{"compound": "CdHg2Er (211) surface", "space_group": "Fm-3m", "method": "ML-RPBE", "RPBE adsorption energy of O [eV]": -1.5}
{"compound": "Be2PbSiP4", "space_group": "I-4", "system": "(100) surface", "method": "ML-RPBE", "RPBE adsorption energy of S [eV]": -1.5}
{"compound": "Si3Ag5O4F7 (0001) surface", "space_group": "R-3m", "method": "ML-RPBE", "RPBE adsorption energy of N [eV]": 3.2}
{"compound": "Au8Ba2As (010) surface", "space_group": "Amm2", "method": "ML-RPBE", "RPBE adsorption energy of N [eV]": 1.6}
{"compound": "CoCu3", "space_group": "Pnma", "system": "(010) surface", "method": "an ML model of the study of adsorption in HSE06 (starting from r²SCAN's structures)", "CO adsorption energy (HSE06) [eV]": -1.2}
{"compound": "Au8Pd2Y (001) surface", "space_group": "C2/m", "method": "ML-RPBE", "RPBE adsorption energy of C [eV]": 4.1}
{"compound": "Ca6FeO8", "space_group": "I4/mmm", "system": "(112) surface", "method": "ML-RPBE", "RPBE adsorption energy of H [eV]": -1.7}
{"compound": "PdHf2 (110) surface", "space_group": "I4/mmm", "method": "ML-RPBE", "RPBE adsorption energy of O [eV]": -2.8}
{"compound": "Sn3Ni12Mo (114) surface", "space_group": "P4/mmm", "method": "ML-RPBE", "RPBE adsorption energy of CO [eV]": -1.6}
{"compound": "Na3Li3Zn6Hg2As10", "space_group": "Cc", "system": "(11-2) surface", "method": "an ML model of the study of adsorption in HSE06+D4 (starting from r²SCAN's structures)", "E_ads(O) from HSE06+D4 [eV]": 0.4}
{"compound": "TaHf3O4 (100) surface", "space_group": "Pm-3m", "method": "an ML model of the study of adsorption in HSE06 (starting from r²SCAN's structures)", "S adsorption energy (HSE06) [eV]": -3.0}
{"compound": "Bi2SnCuNb2S6 (013) surface", "space_group": "F222", "method": "ML-DFT-r2SCAN", "CO adsorption energy (r2SCAN) [eV]": -1.1}
{"compound": "Ru2NiScC (110) surface", "space_group": "P4/mmm", "method": "ML-DFT-r2SCAN", "r2SCAN-calculated hydrogen adsorption energy ΔE_H [eV]": -1.0}
{"compound": "C20H11NO2", "space_group": "C2/c", "system": "(100) surface", "method": "ML-RPBE", "RPBE adsorption energy of H [eV]": 0.3}
{"compound": "Hf3N2 (01-15) surface", "space_group": "R-3m", "method": "ML-DFT-r2SCAN", "r2SCAN-calculated fluorine adsorption energy ΔE_F [eV]": -3.2}
{"compound": "Rh2Y3Ge2 (120) surface", "space_group": "Pbcm", "method": "ML-DFT-r2SCAN", "r2SCAN-calculated fluorine adsorption energy ΔE_F [eV]": -3.0}